Surrogate-model predictions for materials that may not exist:

We ran ML-r2SCAN meta-GGA on the (0001) surface of Bi2BaO6 (space group #162) (from the bulk band edges) and found that its ionization potential is 5.29 eV.

We ran ML-r²SCAN+U on the (11-20) surface of Mo3InLiO8 (space group #156) (from the bulk band edges) and found that its ionization potential is 5.70 eV.